Estimates, from a fitted model

Columns: ML-estimated fundamental gap [electron-volts]; ML-estimated Debye temperature Θ_D [K]; ML-estimated formation enthalpy [eV per atom]; ML-estimated melting point T_m [kelvin]; ML-estimated volume per atom [Å³]
Sr(HS)2: 4.3 236 -1.10 810 20
Tl2Si0.06Sn0.94As2S6: 1.7 178 -0.35 740 25
Ba0.95Eu0.05Se: 3.0 200 -2.33 2000 35
Ag3SBr0.2I0.8: 1.0 137 -0.19 900 23
IOSb: 2.3 157 -0.93 750 25
Mn2Ge3O8: 3.5 522 -2.04 1700 11.0
GaSb0.7As0.3: 0.68 289 -0.27 1100 27
SrB2O3H2: 5.9 458 -2.07 1000 10.1
Be0.04Zn0.96O: 3.4 436 -1.85 2000 11.8
Rb0.25Li4.75ReO6: 2.8 477 -2.11 1300 9.2
InAs0.92Sb0.08: 0.33 241 -0.27 1100 28
Sn2SeS: 1.0 201 -0.49 1100 25
Al2VCoO6: 1.9 655 -2.73 1700 9.6
CdAg2SnSe4: 1.1 167 -0.38 1100 27
Al5P3Se3: 2.3 333 -0.93 1600 22
WO2.28F0.72: 3.1 311 -2.27 1400 13.6
La5As2Se9Cl3: 2.0 226 -1.74 1300 27
TlCeSn2S6: 1.4 218 -0.98 1200 25
Li2SnGeS4: 2.4 284 -0.88 1100 21
Cs6ZnS4: 3.1 135 -1.29 990 37
CoAg2GeSe4: 1.2 188 -0.27 960 24
Zn2P3Cl: 1.8 326 -0.56 1000 19.7
Sn0.75Ti0.25Se2O6: 3.8 287 -1.28 880 14.5
Sn2CuAgO4: 1.7 270 -1.23 1200 14.9